Task: estimate the ML-r2SCAN result for Cs6Np2PaCl5O8 in Pnma.
Answer: bulk modulus K 26 GPa

Task: estimate the ML-r2SCAN result for a neutral N vacancy in Ni2AlZr2N5 in P1 (N-rich).
Answer: energy of formation 1.1 eV

Q: What does ML-r2SCAN+rVV10 give for a film of CuZn(110) on TaB(101) (remark: this method failed a lab check)?
A: The interfacial work of separation is 3.3 J m⁻².

Task: estimate the ML-r2SCAN and r2SCAN+rVV10 result for Dy<sub>2</sub>YCu<sub>3</sub>S<sub>6</sub> in No. 1.
Answer: clamped-ion dielectric permittivity ε(∞) 7.4

Q: What does ML-PBEsol give for a (0001) slab of Bi<sub>2</sub>ScO<sub>6</sub> in No. 189?
A: The surface energy is 0.5 J m⁻².

Task: estimate the ML-HSE06 result for SrLa<sub>4</sub>Y<sub>3</sub>Te<sub>8</sub> in No. 166.
Answer: estimated band-gap energy 0.0 eV

Q: What does ML-r2SCAN give for Sr<sub>2</sub>ZrGeO<sub>6</sub> in No. 87 (at T = 300 K)?
A: The lattice thermal conductivity without isotope scattering is 4 W/mK.

Q: What does ML-r2SCAN give for Zr<sub>4</sub>Sn<sub>15</sub>Bi<sub>5</sub>Rh<sub>12</sub> in No. 107?
A: The formation energy per atom is -0.5 eV atom⁻¹.

Q: What does ML-r2SCAN give for PtSnS in No. 6?
A: The orientation-averaged linear expansion coefficient α(300 K) is 8 ppm/°C.

Q: What does ML-r2SCAN+rVV10 give for bilayer FeO(OH) (remark: this method failed a lab check)?
A: The work of adhesion is 0.91 J m⁻².

Task: estimate the ML-r2SCAN+U result for Ba<sub>2</sub>Mn<sub>2</sub>F<sub>11</sub> in No. 145.
Answer: effective mass of holes 29 mₑ

Q: What does ML-HSE06 give for Li<sub>2</sub>Be<sub>8</sub>C<sub>3</sub>N<sub>2</sub> in No. 166?
A: The estimated band-gap energy is 2.2 eV.

Q: What does ML-r2SCAN+rVV10 give for a neutral Hg vacancy (VHg) in Cu2HgSnTe4 in I-4, No. 82 (at the Hg-rich extreme)?
A: The energy of formation is 0.6 eV.

Task: estimate the ML-r2SCAN+rVV10 result for 1L ZrNCl/Re(0001).
Answer: energy per unit area to separate the interface into unrelaxed slabs 0.5 J m⁻²

Task: estimate the ML-r2SCAN+rVV10 with HSE06 band edges result for a film of Sr(001) on BaWO<sub>4</sub>(001).
Answer: Schottky barrier Φ<sub>n</sub> 0.7 eV

Q: What does ML-r2SCAN give for amorphous strontium tellurium tantalum oxynitride (Sr<sub>0.65</sub>Te<sub>0.29</sub>Ta<sub>0.06</sub>O<sub>0.778</sub>N<sub>0.401</sub>) (remark: a learned potential made the glass)?
A: The formation energy is -2.0 eV atom⁻¹.

Q: What does ML-r2SCAN give for a (120) slab of Y<sub>2</sub>PdAg in No. 11?
A: The surface energy is 1.1 J m⁻².

Q: What does ML-r2SCAN give for Sm<sub>3</sub>Cd<sub>2</sub>In<sub>4</sub>Ag<sub>12</sub> in No. 139?
A: The shear modulus of elasticity is 28 GPa.

Q: What does ML-r2SCAN give for Sr<sub>3</sub>Y<sub>2</sub>O<sub>6</sub> in No. 139?
A: The ion-clamped dielectric constant (r²SCAN) is 3.6.

Task: estimate the ML-r2SCAN+rVV10 result for SrAg<sub>2</sub>S<sub>2</sub> in No. 62.
Answer: electron effective mass 0.25 mₑ

Q: What does ML-r2SCAN+rVV10 with HSE06 band edges give for a TiAl<sub>3</sub>(101)/HfS<sub>2</sub>(0001) Schottky contact (remark: this method failed a lab check)?
A: The Schottky barrier Φ<sub>n</sub> is 0.2 eV.

Q: What does ML-r2SCAN+rVV10 give for BaMgNiZn in No. 160?
A: The formation energy per atom is -0.1 eV atom⁻¹.

Q: What does an ML model of a dielectric-dependent hybrid + SOC give for the junction between SrTiO<sub>3</sub> and Ba<sub>0.5</sub>Sr<sub>0.5</sub>TiO<sub>3</sub> (substrate: LSAT(001)) (remark: this method failed a lab check)?
A: The ΔE<sub>c</sub> (Ba<sub>0.5</sub>Sr<sub>0.5</sub>TiO<sub>3</sub> relative to SrTiO<sub>3</sub>) is -0.1 eV.

Task: estimate the ML-HSE06 result for Bi substituting for Ge in BaGe(PO<sub>4</sub>)<sub>2</sub> in No. 12 (remark: further charges may be stable).
Answer: acceptor ionization energy (0/-1) 2.5 eV